formula; symmetry; functional; hole mass (along c) [m_e]
YbGaO3; Fmm2; ML-r²SCAN; 5.8
Sc4O4(OH)2S; R-3m; ML-r²SCAN; 16.6
Rb3Ba4NaAs4; P4122; ML-r²SCAN+rVV10; 1.29
C6H6MnN8O4; C2/c; ML-r²SCAN+rVV10; 8.2
Cs3ScBr6; P-31c; ML-r²SCAN+rVV10; 6.3
W2MoS6; Cmcm; ML-r²SCAN; 0.80
Rb4Li2Ag4I5Cl5; I4/m; ML-r²SCAN+rVV10; 2.44
Tl2ZnSnS4; I-42m; ML-r²SCAN+rVV10; 2.33